Neural-network predictions for known or invented materials (not first-principles results):

compound; space group; method; unscreened plasma energy of free electrons [eV]
Ca7AgSn2; I4/mmm; ML-DFT (r2SCAN); 1.77
europium(III) oxybromide; P4/nmm; ML-r²SCAN+rVV10; 0.93
RuPdPtCu; P4mm; ML-DFT (r2SCAN); 5.66
LiZr6Zn7; R-3; ML-DFT (r2SCAN); 2.15
Mg3Sc12GaCu6Ge2; P-6m2; ML-DFT (r2SCAN); 2.18
Ac4P2Te; I-42d; ML-r²SCAN+rVV10; 2.21
CoAu2ZnN; P4/mmm; ML-DFT (r2SCAN); 3.38
TiNbC; Pmn21; ML-DFT (r2SCAN); 3.76
LaCa2Sc3; Cmcm; ML-DFT (r2SCAN); 1.85
AgCu3S8; C2/m; ML-r²SCAN+rVV10; 3.06
Ca3Zn4Al2; C2/m; ML-DFT (r2SCAN); 4.22
BaNa2AgGa; I4mm; ML-DFT (r2SCAN); 3.18
Al3ZnGa2Cu8Ir6; P-4; ML-DFT (r2SCAN); 4.30
Mg4Pt3Al; P63/mmc; ML-DFT (r2SCAN); 5.09
Y3Ir2Ga9; Immm; ML-DFT (r2SCAN); 2.98
Sr2MgPt3Al4; P-4m2; ML-DFT (r2SCAN); 4.66